Estimated by a model fitted to DFT

surrogate r2SCAN+rVV10 predicts that a rhombohedral Bi₂Te₃(0001)/trigonal Er₂O₂Se(0001) stack has a work of separation (WoS) of 0.29 J/m2.